ML-r2SCAN meta-GGA predicts that a Vac<sub>Mg</sub><sup>0</sup> center in MgAl<sub>2</sub>TiO<sub>6</sub> [P6<sub>3</sub>mc] (Mg-rich) has a formation energy E<sub>f</sub> of 9.16 eV. ML-r2SCAN meta-GGA gives a Vac<sub>Ru</sub><sup>0</sup> center in Rb<sub>3</sub>RuH<sub>7</sub> [Fmm2] (Ru-rich) a formation energy E<sub>f</sub> of 2.35 eV. ML-HSE06 hybrid DFT gives Cl on O's site in CsLa(CO3)2 [C2/c] (remark: further charges may be stable) a (0/-) CTL above the VBM of 3.66 eV. ML-r2SCAN meta-GGA gives Cs<sub>3</sub>ReO<sub>4</sub> [I-42m] an estimated VBM–CBM gap of 2.23 eV. ML-r2SCAN with HSE06 band edges predicts that Re2P on 4H-SiC(0001) (remark: this method failed a lab check) has a barrier height Φ<sub>Bn</sub> of 1.29 eV. ML-r2SCAN meta-GGA predicts that a Vac<sub>Sb</sub><sup>0</sup> center in Sr<sub>2</sub>GaSbO<sub>6</sub> [I4/m] (Sb-rich) has a formation energy E<sub>f</sub> of 10.94 eV. ML-r2SCAN meta-GGA predicts that HfNiGe [F-43m] (temp. 300 K) has a κ<sub>lat</sub> without phonon-isotope scattering of 22.4 W/m-K. ML-DFT (PBEsol) gives RuCo3In4 [Im-3m] a resistivity ρ at 300 K of 10.1 μΩ·cm. ML-HSE06 + SOC gives In0.75Ga0.25P/Al0.625Ga0.375As0.5Sb0.5 on MgS0.5Te0.5(110) (remark: this method failed a lab check) a valence band lineup (In<sub>0.75</sub>Ga<sub>0.25</sub>P measured from Al<sub>0.625</sub>Ga<sub>0.375</sub>As<sub>0.5</sub>Sb<sub>0.5</sub>) of -0.43 eV. ML-r2SCAN meta-GGA gives a Vac<sub>O</sub><sup>0</sup> center in In<sub>2</sub>Fe<sub>2</sub>Mo<sub>2</sub>O<sub>11</sub> [Fd-3m] (O-rich) a formation energy E<sub>f</sub> of 3.34 eV. ML-r2SCAN meta-GGA predicts that H-C-Si-N glass (21 at.% C, 20 at.% Si and 4 at.% N, balance H, 2.214 g/cm3) (remark: a learned potential made the glass) has a static dielectric constant of 6.33. ML-r2SCAN+rVV10 predicts that Ge<sub>0.52</sub>As<sub>0.21</sub>Se<sub>0.27</sub> glass (remark: a learned potential made the glass) has a Young's modulus of 44.1 GPa.